Approximate values from a learned model for possibly hypothetical materials (not simulated directly):

Within ML-r²SCAN+rVV10, trigonal As3 Se8 V1 (P-3m1) is found to have an elastic constant (C44) of 11.3 GPa.
Within ML-r2SCAN, trigonal Au4 Bi1 La2 Sn1 (P-3m1) is found to have an elastic constant (C44) of 23.1 GPa.